a-S$_{0.36}$As$_{0.33}$Ge$_{0.31}$ was studied in ML-r²SCAN+rVV10 (remark: a learned potential made the glass), where its density (d) equals 3.90 g cm⁻³. amorphous Hf41Ba24Sc24Zr11 oxynitride with 22% N was studied in ML-r2SCAN (remark: a learned potential made the glass), where its dielectric constant κ (static) equals 18.7. Within ML-r²SCAN+rVV10, Ba2Y2S5 (space group C2/m) (remark: without LO-TO splitting) is found to have a highest phonon wavenumber at q = 0 (without LO–TO splitting) of 306 cm-1. Within ML-r²SCAN with HSE06 band edges, a substitutional Si impurity at the Te site (SiTe) in SrCaTeSe (space group No. 186) (in the growth that favours it most) (remark: further charges may be stable) is found to have a formation energy with the Fermi level at midgap of 2.36 eV.